Rough figures, taken from calculations and perturbed at random.

In the approximate r²SCAN description of crystalline Re3W on amorphous HfO2 with 4.5 O/nm² between them (remark: a learned potential made the glass), the rigid work of separation is about 2.63 J m-2.
For reference, the approximate r²SCAN rigid work of separation for a crystalline Nb3Ni gate on a-ZrO2, interfacial oxygen 7 nm⁻² (remark: a learned potential made the glass) is about 2.5 J m-2.
As for single-layer HfS2 contacted by Sn(101), the unrelaxed W_sep with approximate r2SCAN+rVV10 comes out at about 0.2 J m-2.
When a crystalline TiC gate on a-Al2O3 (remark: a learned potential made the glass) is treated with approximate r²SCAN, the rigid work of separation is about 0.58 J m-2.
Result for a Tl3Ir gate on a-Al2O3 (remark: a learned potential made the glass), approximate r²SCAN level, rigid work of separation: about 0.75 J m-2.
